Machine-learning estimates, not calculations

We ran ML-estimated HSE06 on an In atom occupying a Mo site next to N on the S site in bulk 2H-MoS2 and found that its binding energy of the neutral pair is 0.26 eV.